# A fitted model's guesses for real and hypothetical materials (not simulated directly)

Tm3Ta2Co3Si7 (P21) | ML-r2SCAN+rVV10 | shear modulus μ 102 GPa
Hf2Th2Zr3N (P63/m) | ML-DFT-r2SCAN | shear modulus μ 45.7 GPa
Sc3Cr9Si2Pt4 (I4/mmm) | ML-DFT-r2SCAN | shear modulus μ 75 GPa
Ca3 Fe4 Ge2 Si3 (Imm2) | ML-DFT-r2SCAN | shear modulus μ 52 GPa
V4Sb2C (Pnnm) | ML-DFT-r2SCAN | shear modulus μ 67 GPa
CaPd2Ge (Cmcm) | ML-DFT-r2SCAN | shear modulus μ 33.0 GPa
GeSiSb2 (R3m) | ML-r2SCAN+rVV10 | shear modulus μ 20.3 GPa
Rh2 S6 Si1 Zn1 (P2_1) | ML-r2SCAN+rVV10 | shear modulus μ 47.6 GPa